Q: What does ML-r2SCAN meta-GGA give for Al$_{0.54}$Ti$_{0.19}$Ge$_{0.14}$Ga$_{0.13}$O$_{1.665}$ glass (remark: a learned potential made the glass)?
A: The ε$_s$ is 11.2.